However they are worded, all statements below give machine-learned estimates of the named method's results, not calculations or measurements. Some random noise has been added.

Surrogate HSE06 E<sub>bind</sub> for neutral pair from neutral constituents (energy cost of separating the pair) for a substitutional Sb impurity at the Si site neighboring a substitutional N impurity at the Ge site in zinc-blende Si<sub>0.5</sub>Ge<sub>0.5</sub> (atomically ordered alloy): 1.7 eV.
Based on surrogate r2SCAN, the interfacial dopant segregation energy for an interstitial oxygen atom at the Er/Si(100) interface (remark: an idealized interface) is estimated at -3.80 eV.
The surrogate HSE06 value of the binding energy (positive if they attract) (between neutral defects) for the Sn(Sr)-Mo(i) associate in tetragonal TiSrO3 (I4/mcm) is 2.33 eV.
If surrogate HSE06 is used for the In2P2V cluster in diamond cubic Si (remark: all defects neutral), the resulting cumulative binding energy is 6.7 eV.
With exchange and correlation described by surrogate HSE06, the association energy (neutral defects, energy cost of separating the pair) for the complex formed by the Li interstitial and a W atom occupying a Sn lattice site in α-tin(II) oxide (P4/nmm) is 1.3 eV.
The surrogate HSE06 E_b (energy cost of separating the pair) for neutral defects for a complex of Se substituting for S and Cl at an interstitial site in cubic ZnS is 0.7 eV.
System: Cd incorporated on the In sublattice paired with Pd incorporated on the In sublattice in zinc-blende InP (F4̄3m); functional: surrogate HSE06; complex binding energy (neutral pair from neutral constituents, energy cost of separating the pair): 0.62 eV.
Next is an extra fluorine atom between lattice sites at the Er (hcp)/Si(110) interface (remark: an idealized interface), where surrogate r2SCAN puts the interface segregation energy at about -2.2 eV.
For the Al2O3/Si(100) heterointerface hosting the molybdenum interstitial (remark: an idealized interface; a learned potential made the glass), the dopant segregation energy (best interface site relative to the semiconductor interior, negative if the interface is preferred) at the surrogate r2SCAN level of theory is about 0.61 eV.
Q: What is the surrogate HSE06 pair binding energy (neutral charge states, negative if unbound) for a single nickel adatom as a nearest neighbour of an extra nitrogen atom on the monolayer in MoSe2 monolayer? A: 2.7 eV.
System: a substitutional sodium dopant adjacent to a substitutional ruthenium dopant in Si; functional: surrogate HSE06; pairing energy for neutral defects (positive if bound): 1.5 eV.
Density functional theory with surrogate HSE06 puts the binding energy (neutral pair from neutral constituents, positive if bound) for the vacancy-H pair (Va_Sn–H_O) in cassiterite (stannic oxide) at 3.75 eV.
Going by surrogate HSE06, the association energy (neutral pair from neutral constituents, energy released on pairing) for the oxygen-nickel pair (O_As–Ni_i) in zincblende aluminum arsenide should be 0.67 eV.
